Predictions of a model fitted to DFT for materials that may not exist (not first-principles results):

Ag2CdGeS2Se2 [C2] by ML-r2SCAN and r2SCAN+rVV10 => electronic contribution to the dielectric constant 7.45
Zr6PtC4 [C2/m] by ML-r2SCAN+rVV10 => bulk modulus B0 181 GPa
monolayer WSSe (S side down) supported on iron(100) by ML-r2SCAN+rVV10 with HSE06 band edges (remark: this method failed a lab check) => Schottky barrier Φn 0.44 eV
cobalt aluminide (110)/zinc fluoride (110) stack by ML-r2SCAN+rVV10 (remark: this method failed a lab check) => ideal work of separation (W_sep) 0.80 J/m^2
TmCa3Sb8 [Pmmm] by ML-r2SCAN => shear modulus of elasticity 22.0 GPa
Cd4TeSe3 [P-43m], Cd migration by the vacancy mechanism, charge: 2, path: the easiest by ML-HSE06 on a learned potential's paths => E_mig 0.86 eV
rhombohedral molybdenum disulfide (0001) deposited on hexagonal cadmium sulfide (10-10) by ML-r2SCAN+rVV10 with HSE06 band edges => valence band offset of MoS2 with respect to CdS 0.69 eV
melt-quenched amorphous Ge12Sb15Te25S48 (at.%) by ML-r2SCAN+rVV10 (remark: a learned potential made the glass) => density ρ 4.12 g/cm^3
melt-quenched amorphous Ga49As36Sb15 (at.%) by ML-r2SCAN+D3 (remark: a learned potential made the glass) => energy of formation -0.32 eV/atom
film of Au3Ta on alumina, with 4.5 interfacial O atoms per nm² by ML-r2SCAN (remark: a learned potential made the glass; this method failed a lab check) => effective work function 5.42 eV
Cs2LuP2S7 [C2] by ML-r2SCAN => electronic contribution to the dielectric constant from r2SCAN 4.02
Sc16VHg8N7 [Cmcm] by ML-r2SCAN => bulk modulus B0 110 GPa
C6H4N10S2Zn [C2/c] by ML-r2SCAN+rVV10 => effective mass (holes) 9.1 m₀
ScCoGe [P4/nmm] by ML-r2SCAN => bulk resistivity at room temperature 38.2 μΩ·cm
orthorhombic Cu3Sn(001)/tetragonal CuBSe2(110) interface by ML-r2SCAN+rVV10 with HSE06 band edges (remark: this method failed a lab check) => Schottky barrier Φn 1.50 eV
Y2TiNb16Sn2 [C2221] by ML-r2SCAN => predicted energy gap 0.00 eV
OsSeBr2 (001) [P-1] by ML-r2SCAN+rVV10 => E_surf 0.16 J/m^2
SrAg(CO3)2 [P63/m] by ML-HSE06, on the structure from r2SCAN+U => electronic contribution to the dielectric constant 4.36
CaCo(SeO4)2 [I-4m2] by ML-r2SCAN+U => me* 0.56 m₀
Ba3In2Ga2Pd4 [I-43m] by ML-r2SCAN (remark: without LO-TO splitting) => highest optical phonon frequency at Γ 188 cm-1
In0.5625Al0.4375P/In0.8125Al0.1875As0.375P0.625 on Ge0.90625Sn0.09375(001) by ML-HSE06 with spin–orbit coupling (remark: this method failed a lab check) => conduction band offset of In0.8125Al0.1875As0.375P0.625 with respect to In0.5625Al0.4375P -0.29 eV
Cs2CuMnS4 [Fddd] by ML-r2SCAN+rVV10 => formation enthalpy -0.95 eV/atom
SrZr0.25Sn0.75O3/LaGa0.25Sc0.75O3, (001) orientation, at the in-plane lattice constant of Ba0.5Sr0.5ZrO3 by an ML model of a dielectric-dependent hybrid with spin–orbit coupling (remark: this method failed a lab check) => conduction band offset of LaGa0.25Sc0.75O3 with respect to SrZr0.25Sn0.75O3 1.63 eV
La2Ni2Pd [Cmmm], V_Ni^{×} defect, Ni-rich by ML-r2SCAN => ΔEf 0.56 eV